ML-r2SCAN meta-GGA predicts that BaAc2ZnO5 [I4/mcm, no. 140] has an effective mass of holes of 1.5 m_e.